Machine-learning estimates, not calculations

Within ML-predicted r2SCAN+rVV10, P21/m ZrTe3(001) on Fm-3m Al(110) is found to have an interfacial work of separation of 0.88 J m-2.
Within ML-predicted r2SCAN+rVV10, body-centered cubic molybdenum (111) on orthorhombic yttrium monosilicide (010) is found to have an interfacial work of separation of 3.24 J m-2.